formula & space group & functional & remark & result \\
\hline
(3 0 1)-oriented PuIn$_{2}$Ni$_{17}$Sb$_{9}$ surface & I4/mmm, No. 139 & ML-r²SCAN & - & surface energy per unit area 1.0 J/m^2 \\
LaBr$_{2}$ bilayer & - & ML-r2SCAN+rVV10 & this method failed a lab check & work of adhesion 0.20 J/m^2 \\